Estimated by a model fitted to DFT

The Hf–vacancy pair moving on the Al sublattice in wurtzite AlN [P6_3mc, #186] (charge state -2) was studied in ML-estimated HSE06 hybrid DFT, where its migration barrier equals 2.67 eV.